Estimates for ideal, clean interfaces

| Formula | Functional | Remark | Interfacial work of separation [J/m²] |
|---|---|---|---|
| P63/mmc Hf(10-11) on P4mm BaTiO3(100) | surrogate r2SCAN+rVV10 | this method failed a lab check: work of separation | 3.02 |
| orthorhombic cobalt monoboride (210)/cubic potassium bromide (110) | surrogate r2SCAN+rVV10 | this method failed a lab check: work of separation | 0.54 |